Surrogate-model predictions

ML-estimated r²SCAN+rVV10 run on cubic CoSi(111)/cubic Ti3AlC(111) junction finished: ideal work of separation = 5.12 J/m2
ML-estimated r²SCAN+rVV10 run on hexagonal YB2(10-11)/tetragonal RbAlF4(001) junction (remark: this method failed a lab check: work of separation) finished: ideal work of separation = 0.18 J/m2
ML-estimated r²SCAN+rVV10 run on hexagonal C(0001)/orthorhombic Y4C5(010) junction finished: ideal work of separation = 0.91 J/m2
ML-estimated r²SCAN+rVV10 run on hexagonal Ti(10-10)/tetragonal BiOI(001) junction (remark: this method failed a lab check: work of separation) finished: ideal work of separation = 0.98 J/m2
ML-estimated r²SCAN+rVV10 run on cubic Rh(110)/cubic LaMg(110) junction finished: ideal work of separation = 4.17 J/m2
ML-estimated r²SCAN+rVV10 run on cubic PtAl(100)/hexagonal Cr2AlC(0001) junction finished: ideal work of separation = 4.06 J/m2
ML-estimated r²SCAN+rVV10 run on cubic TaN(100)/tetragonal ZnGa2Te4(100) junction (remark: this method failed a lab check: work of separation) finished: ideal work of separation = 0.75 J/m2
ML-estimated r²SCAN+rVV10 run on cubic Sc3InN(100)/monoclinic TiS3(10-1) junction (remark: this method failed a lab check: work of separation) finished: ideal work of separation = 3.13 J/m2
ML-estimated r²SCAN+rVV10 run on cubic Cu15Si4(110)/cubic Rb2S(110) junction (remark: this method failed a lab check: work of separation) finished: ideal work of separation = 0.92 J/m2
ML-estimated r²SCAN+rVV10 run on tetragonal TaTe4(100)/cubic Pd(110) junction finished: ideal work of separation = 2.42 J/m2
ML-estimated r²SCAN+rVV10 run on rhombohedral Ti8C5(01-12)/cubic NbN(100) junction finished: ideal work of separation = 4.51 J/m2
ML-estimated r²SCAN+rVV10 run on Zn(0001) on top of TiB(101) (FeB structure) (remark: this method has passed no lab check, and failed one on pairs that react) finished: ideal work of separation = 2.41 J/m2
ML-estimated r²SCAN+rVV10 run on P6/mmm LaZn5(0001) on P63mc AlN(0001)A (remark: this method failed a lab check: work of separation) finished: ideal work of separation = 2.54 J/m2
ML-estimated r²SCAN+rVV10 run on cubic HgF2(111)/rhombohedral Al4C3(0001) junction finished: ideal work of separation = 1.93 J/m2
ML-estimated r²SCAN+rVV10 run on TiSi2(010) [Cmcm]/orthorhombic SrSnO3(010) junction (remark: this method failed a lab check: work of separation) finished: ideal work of separation = 2.57 J/m2
ML-estimated r²SCAN+rVV10 run on orthorhombic SrTa2O6(001)/cubic La2Zr2O7(110) junction finished: ideal work of separation = 1.39 J/m2